# Machine-learning estimates for materials that may not exist

| compound | space group | case | method | remark | result |
|---|---|---|---|---|---|
| V4Mo3DyO12 | Im-3, No. 204 | - | ML-HSE06 | - | double refraction 0.053 |
| C7H7ScNO6 | C2/c, No. 15 | - | ML-r2SCAN+rVV10 | - | AU 5.0 |
| Ag6TiY | Cm, No. 8 | - | ML-r²SCAN | - | AU 0.99 |
| amorphous As24Ag18S58 | - | - | ML-r2SCAN+rVV10 | a learned potential made the glass | ⟨CN⟩ 3.1 |
| CdAg6F8 | R-3, No. 148 | - | ML-r2SCAN shifted to the HSE06 gap | - | static refractive index n(0) 1.85 |
| GeSi2As3 | Cm | (100) surface | ML-r²SCAN | - | estimated surface electronic gap 0.99 eV |
| Cu2BiLaO2Se2 | P4mm, No. 99 | F_Se center, in the growth that favours it most | ML-r2SCAN with HSE06 band edges | further charges may be stable | ΔEf(q = 0) with the Fermi energy at the VBM 1.96 eV |
| orthorhombic YSi(010) on a cubic YSe(100) substrate | - | - | ML-r2SCAN+rVV10 | - | work function of YSi minus that of YSe -0.18 eV |
| strontium orthostannate | Imma, No. 74 | - | ML-r²SCAN | - | maximum ωLO(Γ) 638 cm^-1 |
| Rh2La3P4 | C2/m, No. 12 | - | ML-r²SCAN | - | ε2 at 3 eV excluding the intraband (Drude) term 11.2 |
| CoCa3IO6 | C2/c, No. 15 | - | ML-r2SCAN+U | - | bulk modulus B 100 GPa |
| MoHg14K14Se17O7 | C2/m, No. 12 | - | ML-r2SCAN+rVV10 shifted to the HSE06 gap | - | photon energy at which the direct absorption coefficient reaches 10 μm⁻¹ 2.69 eV |
| GaNi6Ta | P4/mmm, No. 123 | - | ML-r²SCAN | - | Poisson ratio (ν) 0.293 |
| Ga3In2Zn9AlHo3 | R3m, No. 160 | - | ML-r²SCAN | - | ρλ along the worst axis 31.3 ×10⁻¹⁶ Ω m² |
| URu16Y7O48 | Cmm2, No. 35 | - | ML-r²SCAN | - | saturation magnetic polarisation Js 0.001 T |
| Al4GaAu3Ba2 | P-4m2, No. 115 | - | ML-r²SCAN | - | ε2 at 0.75 eV excluding the intraband (Drude) term 43.6 |